Machine-learning estimates, not calculations

| Crystal | Theory | Remark | Work of separation [J m⁻²] |
|---|---|---|---|
| Fd-3m HfW2(100) on P-3m1 MgI2(0001) | ML-estimated r2SCAN+rVV10 | this method failed a lab check: work of separation | 0.7 |
| MgPd (100) [Pm-3m]/Zr3AlN (021) [Cmcm] interface | ML-estimated r2SCAN+rVV10 | - | 4.1 |
| MgAg (110) [Pm-3m]/Th (100) [Fm-3m] interface | ML-estimated r2SCAN+rVV10 | - | 1.9 |
| V3Ge (100) [Pm-3n]/Pt (111) [Fm-3m] interface | ML-estimated r2SCAN+rVV10 | - | 4.9 |
| Ag (110) [Fm-3m]/Si2N2O (100) [Cmc21] interface | ML-estimated r2SCAN+rVV10 | this method failed a lab check: work of separation | 1.7 |
| β-gallia-structured Ga2O3 (010) with a CuZn (110) overlayer | ML-estimated r2SCAN+rVV10 | this method failed a lab check: a work of adhesion's change between two substrates | 1.7 |
| MoO2 (100) [P21/c]/Pd3B (001) [Pnma] interface | ML-estimated r2SCAN+rVV10 | - | 1.5 |
| NaBiO3 (0001) [R-3]/BaO (100) [Fm-3m] interface | ML-estimated r2SCAN+rVV10 | - | 0.7 |
| Nb (110) [Im-3m]/Cu2ZnSiS4 (110) [Pmn21] interface | ML-estimated r2SCAN+rVV10 | this method failed a lab check: work of separation | 1.9 |
| AlTi4N3 (0001) [P63/mmc]/ZnSnSb2 (110) [I-42d] interface | ML-estimated r2SCAN+rVV10 | this method failed a lab check: work of separation | 2.7 |
| YAg (110) [Pm-3m]/Ba2OTe (001) [P4/nmm] interface | ML-estimated r2SCAN+rVV10 | this method failed a lab check: work of separation | 0.7 |
| Pd (111) [Fm-3m]/GaBO3 (10-11) [R-3c] interface | ML-estimated r2SCAN+rVV10 | this method failed a lab check: work of separation | 1 |